BaSrS2 (No. 129) by ML-r2SCAN+rVV10 => CBM effective mass 0.45 m_0
V2SO8 (Cm), Br on O's site by ML-r2SCAN with HSE06 band edges (remark: further charges may be stable) => (1+/0) level relative to the valence band maximum 1.89 eV
BiVO4 (P21/m) by ML-r2SCAN+rVV10 => static relative permittivity 36.0
Sm3Bi5O12 (No. 217) by ML-r2SCAN => high-frequency dielectric constant 4.82
Imma BaAg2(112)/Fm-3m TaN(100) interface by ML-r2SCAN+rVV10 (remark: this method failed a lab check) => W_sep 1.24 J m-2
Si(100) contacted by RhIn, with segregated As by ML-r2SCAN with HSE06 band edges (remark: this method failed a lab check) => n-type SBH 0.51 eV
InxAl1−xAs (x = 0.5)/GaxAl1−xP (x = 0.8125) heterojunction, (110) orientation, at the in-plane lattice constant of GaAs by ML-HSE06+SOC (remark: this method failed a lab check) => valence band step from Ga0.8125Al0.1875P to In0.5Al0.5As 0.41 eV
K2LiAlO3 (Cmme), (111) surface by ML-r2SCAN => VBM depth below vacuum 3.12 eV